Estimates for ideal, clean interfaces

According to ML-r2SCAN+rVV10, Nb5Te4(110) [I4/m]/BaCu2S2(001) [Pnma] (remark: this method failed a lab check: work of separation) has a work per unit area to separate the interface into two free surfaces of 0.99 J/m².

At the ML-r2SCAN+rVV10 level, TaS3(10-1) [P21/m]/MgPd(110) [Pm-3m] shows a work per unit area to separate the interface into two free surfaces of 0.91 J/m².

According to ML-r2SCAN+rVV10, Ni2Ge(101) [Pnma]/YB2(11-20) [P6/mmm] has a work per unit area to separate the interface into two free surfaces of 3.11 J/m².

At the ML-r2SCAN+rVV10 level, V5Si3(101) [I4/mcm]/Ta2AlC(0001) [P63/mmc] shows a work per unit area to separate the interface into two free surfaces of 4.95 J/m².

According to ML-r2SCAN+rVV10, NbAs2(10-1) [C2/m]/TaRu(110) [P4/mmm] has a work per unit area to separate the interface into two free surfaces of 3.38 J/m².

At the ML-r2SCAN+rVV10 level, Pm-3m HfRu(110) on Fm-3m NaF(100) (remark: this method failed a lab check: work of separation) shows a work per unit area to separate the interface into two free surfaces of 0.78 J/m².

At the ML-r2SCAN+rVV10 level, Ni3B(001) [Pnma]/Y2BiO2(001) [I4/mmm] shows a work per unit area to separate the interface into two free surfaces of 3.18 J/m².

At the ML-r2SCAN+rVV10 level, TaN(100) [Fm-3m]/BaNbO3(100) [Pm-3m] shows a work per unit area to separate the interface into two free surfaces of 1.69 J/m².

At the ML-r2SCAN+rVV10 level, Pm-3m Cu3Au(110) on P6/mmm TaB2(10-12) shows a work per unit area to separate the interface into two free surfaces of 3.67 J/m².

At the ML-r2SCAN+rVV10 level, Cr(100) [Im-3m]/BaAg2(011) [Imma] shows a work per unit area to separate the interface into two free surfaces of 1.46 J/m².

According to ML-r2SCAN+rVV10, V3Sb(110) [Pm-3n]/Ag2O(110) [Pn-3m] (remark: this method failed a lab check: work of separation) has a work per unit area to separate the interface into two free surfaces of 5.13 J/m².

According to ML-r2SCAN+rVV10, Nb3Sn(110) [Pm-3n]/Cr3C(010) [Pnma] has a work per unit area to separate the interface into two free surfaces of 5.36 J/m².